Estimates for ideal, clean interfaces

## Fm-3m LaS(100) on Fm-3m NbN(100)
estimated r2SCAN+rVV10 results
interfacial work of separation: 1.2 J m⁻²